At the ML-r2SCAN+rVV10 level, CH8AsN3O4 (P21/c) shows a bulk modulus B of 23.3 GPa.
According to ML-r²SCAN, tetragonal Sc2Pd2Au (P4/mbm, #127) has an E_form of -0.87 eV atom⁻¹.
According to ML-r²SCAN, a (10-11)-oriented rhombohedral KCu3S3 surface (R-3, #148) has a surface energy γ of 0.30 J m-2.
According to ML-HSE06 with spin–orbit coupling, a GaSb/In0.75Ga0.25As0.5P0.5 heterostructure on InP(110) (remark: this method failed a lab check) has a valence-band offset (GaSb minus In0.75Ga0.25As0.5P0.5) of 1.07 eV.
According to ML-r2SCAN with HSE06 band edges, In replacing Ta in orthorhombic LuTa3Sb2O12 (Pca21, #29) (growth conditions giving the lowest defect formation energy) (remark: further charges may be stable) has a defect formation energy at mid-gap of 1.16 eV.
At the ML-r2SCAN+rVV10 level, triclinic B20H19P (P-1, #2) shows an effective mass (holes) of 11.0 mₑ.
At the ML-r2SCAN+rVV10 level, monoclinic Rb2SmScSe4 (P2/m, #10) shows a conduction-band effective mass of 0.66 mₑ.
At the ML-r2SCAN+D3 level, amorphous Ge45Se42Te13 (remark: a learned potential made the glass) shows a ΔEf of -0.10 eV atom⁻¹.
At the ML-r2SCAN+rVV10 level, a film of trigonal BeF2(10-11) on orthorhombic CaPtO3(110) (remark: this method failed a lab check) shows a separation work of 1.56 J m-2.
At the ML-r²SCAN level, tetragonal PaRu2Si2 (I4/mmm, #139) shows an average linear thermal expansivity at T = 300 K of 6.7 10⁻⁶/K.
According to ML-r2SCAN+rVV10, a film of hexagonal Hf(10-11) on cubic PrH2(111) (remark: this method failed a lab check) has a separation work of 2.20 J m-2.
According to ML-r2SCAN+U, Ag2Mn2F7 (Fd-3m) has a G of 23.2 GPa.